Output of a DFT surrogate (not first-principles results).

* orthorhombic Mg2Hf4Zr (Cmmm, no. 65): ML-r²SCAN lowest plasma frequency 2.23 eV
* monoclinic LiSr2LaTe4 (P2/m, no. 10): ML-r2SCAN+rVV10 and PBEsol+U ionic permittivity 9.3